According to ML-r²SCAN+rVV10, a FeNi(001) (P4/mmm)/NaCl(110) (Fm-3m) junction has an interfacial dipole energy of 1.65 eV.
At the ML-r²SCAN shifted to the HSE06 gap level, the thallium cobalt fluoride Tl<sub>2</sub>CoF<sub>4</sub> (#139) shows a refractive index n in the crystallographic c direction at λ = 589 nm of 1.90.
According to ML-r²SCAN+rVV10, P21/c Bi2O3(010) on Pm-3m Pd3Sn(111) has a shortest nearest-neighbor distance across the interface of 2.13 Å.
At the ML-DFT-r2SCAN level, the yttrium manganese iron silicide Y<sub>4</sub>Mn<sub>3</sub>Fe<sub>3</sub>Si<sub>8</sub> (#156) shows a magnetic moment of 0.001 μB per atom.
At the ML-r²SCAN+rVV10 level, Si2InTe (P21) shows a Young's modulus E of 56 GPa.
At the ML-DFT-r2SCAN level, GdTm7B24O48 (Ima2) shows a largest ω<sub>LO</sub> among the polar modes of 1566 cm-1.
According to ML-DFT-r2SCAN, the copper nickel aluminum nitride Cu<sub>2</sub>Ni<sub>4</sub>AlN<sub>3</sub> (#115) has a reflectance at 450 nm of 39.3 %.
According to ML-DFT-r2SCAN, LiNiHgBi (F-43m) has a density of states at the Fermi level with spin-orbit coupling of 0.346 per eV per atom.